Estimates, from a fitted model

Columns: ML-estimated ε_0; ML-estimated thermal conductivity [W/(m K)]; ML-estimated incompressibility [GPa]; ML-estimated highest phonon frequency [cm⁻¹]
Na₀.₈Ag₁.₂MoO₄ 8.7 1.15 64 864
K₂SnPb₃O₉ 12.5 2.18 72 655
LiMn₂O₅ 15.0 4.78 102 695
Ga₃BiO₆ 16.5 2.99 108 846
Zn₄SiV₂P₂O₁₆ 8.1 2.13 83 1239
Ba₅Nb₂Sb₂O₁₅ 24.0 1.51 109 835
TeH₂NiSe₅ 15.4 1.10 26.3 1108
Gd₂MnFeO₆ 21.5 2.74 169 647
BiOBr₀.₆₃Cl₀.₃₇ 44.2 0.95 48.0 508
RbCaVO₄ (#63) 8.8 2.54 52 896
PbSn₀.₀₈Ti₀.₉₂O₃ 126 2.11 77 768
BaZr₀.₃₁Ge₀.₆₉O₃ (#99) 19.3 2.47 101 833
Ca4Mg2WS2O15 10.6 1.66 80 1159
K₆Mn₂O₅ 9.5 1.81 40.7 515
FeTi(SiO₃)₃ 8.7 2.99 125 1102
CaMg₂P₂ 13.2 6.7 58 321
NiFe₀.₃Al₁.₇O₄ 9.9 7.6 209 779
FePbO₄ 22.4 5.5 141 677
SmSbB₂S₂O₁₃ 7.3 2.35 53 1478
TiFeVO6 18.6 3.32 104 908
Ca₂CuSi₂O₇ (#113) 9.7 3.18 99 1048
ZnAlSiO4(OH) 7.5 4.22 124 2017
K₂Mo₀.₉₈Cr₀.₀₂O₄ 6.3 1.80 28.2 927
CBr₃ 4.12 1.53 8.5 925
BiInTeS₂ 49.6 0.63 37.3 274
DyTa₄Yb₃TiO₁₈ 22.4 2.47 170 871
CsScN₂O₇ 6.3 1.31 30.0 1405
Yb₀.₃₀₁₈Ti₀.₄₀₇Fe₀.₀₂₆₂P₂.₂₆₃O₅ 8.9 2.83 33.4 1287
Gd₆O₁₃Zn₄ 15.4 3.42 130 637
K3Al6ClO10 6.3 3.07 72 921
BaCa(WO₄)₂ 10.3 2.68 72 930
LaPb7Br3O7 25.4 0.84 34.5 527